Machine-learning estimates, not calculations

* Mg (0001)/ζ-Fe2N-type V₂C (110) interface: ML-predicted r²SCAN+rVV10 (remark: this method has passed no lab check, and failed one on pairs that react) work of separation 2.41 J/m²
* cubic YZn (100) grown on monoclinic SrBi₂O₄ (100): ML-predicted r²SCAN+rVV10 (remark: this method failed a lab check: work of separation) work of separation 2.46 J/m²
* cubic ZrRh₃ (110) grown on orthorhombic BaGeO₃ (001): ML-predicted r²SCAN+rVV10 (remark: this method failed a lab check: work of separation) work of separation 1.56 J/m²
* cubic FeSi (110) grown on monoclinic ZnWO₄ (111): ML-predicted r²SCAN+rVV10 work of separation 1.05 J/m²
* P4/mmm NbRu(110) on F-43m TiCoSb(110): ML-predicted r²SCAN+rVV10 (remark: this method failed a lab check: work of separation) work of separation 3.92 J/m²
* cubic Mg₃NF₃ (100) grown on cubic CrN (100): ML-predicted r²SCAN+rVV10 work of separation 2.71 J/m²
* hexagonal NiAs (101̄0) grown on Mn5Si3-type Y₅Si₃ (101̄0): ML-predicted r²SCAN+rVV10 work of separation 2.95 J/m²
* L21 Co₂FeAl (110) grown on hexagonal MoC (101̄0): ML-predicted r²SCAN+rVV10 work of separation 4.87 J/m²
* FeB-type ZrGe (110) grown on cubic TiW (110) [bcc (110)]: ML-predicted r²SCAN+rVV10 work of separation 3.35 J/m²
* Pm-3m SrMg(100) on I41md NbAs(101): ML-predicted r²SCAN+rVV10 work of separation 2.4 J/m²
* R-3m Sb2Te2Se(0001) on R-3m KNdS2(0001): ML-predicted r²SCAN+rVV10 work of separation 0.28 J/m²
* fcc Th (100) grown on orthorhombic Y₃TaO₇ (100): ML-predicted r²SCAN+rVV10 (remark: this method failed a lab check: work of separation) work of separation 1.44 J/m²
* Im-3m V(110) on P63/mmc Co(0001): ML-predicted r²SCAN+rVV10 work of separation 5.31 J/m²
* CuPd(110) on MoSi2(110) (molybdenum disilicide structure): ML-predicted r²SCAN+rVV10 (remark: this method has passed no lab check, and failed one on pairs that react) work of separation 3.83 J/m²
* cubic TiRu (100) grown on CrB-type NiB (110): ML-predicted r²SCAN+rVV10 work of separation 5.25 J/m²
* bcc Nb (111) grown on L12 CuAu₃ (110): ML-predicted r²SCAN+rVV10 work of separation 4.18 J/m²
* bcc Cr (110) grown on monoclinic Ta₆S (100): ML-predicted r²SCAN+rVV10 work of separation 3.5 J/m²
* Pm-3n Mo3Ge(100) on Im-3m Cr(110): ML-predicted r²SCAN+rVV10 work of separation 4.16 J/m²
* tetragonal CdSiAs₂ (110) grown on orthorhombic AlO₂H (100): ML-predicted r²SCAN+rVV10 work of separation 0.5 J/m²
* hexagonal Ti₂AlC (0001) grown on hexagonal NiSb (0001): ML-predicted r²SCAN+rVV10 work of separation 4.15 J/m²
* Pb (001)/α-MoB-type WB (112) interface: ML-predicted r²SCAN+rVV10 (remark: this method has passed no lab check, and failed one on pairs that react) work of separation 1.56 J/m²
* bcc W (100) grown on trirutile MgSb₂O₆ (100): ML-predicted r²SCAN+rVV10 (remark: this method failed a lab check: work of separation) work of separation 4.09 J/m²
* rhombohedral CdCl₂ (0001) grown on tetragonal AgGaS₂ (101): ML-predicted r²SCAN+rVV10 work of separation 0.22 J/m²
* hexagonal Ti₅Si₃ (0001) grown on tetragonal NbPd₃ (101): ML-predicted r²SCAN+rVV10 work of separation 4.6 J/m²